These calculated values have been blurred a little, so none is exact

With approximate HSE06, we obtain for the 1NN complex of the Be vacancy with the Be vacancy in wurtzite BeO (remark: v_Be–v_Be can rearrange into a lower defect) a ε(0/-1) measured down from the conduction band edge of 7.82 eV.

Calculations on Y occupying one Al site paired with the Hf-on-Al substitution at nearest-neighbour distance in wurtzite AlN (space group P63mc) with approximate HSE06 yield a distance of the 0/-1 level below the conduction band of 0.22 eV.

With approximate HSE06, we obtain for a complex of an Al atom occupying a Zr site and a V_O vacancy in HfZrO4 (space group Pc) (an ordered alloy) a transition level below conduction band (+1/0) of 1.26 eV.